Machine-learning estimates, not calculations

Crystal; Case; Functional; Binding energy, neutral complex from neutral partners [eV]
baddeleyite-type HfO2; substitutional Al on the Hf sublattice next to Te at an O site; ML-estimated HSE06; 3.03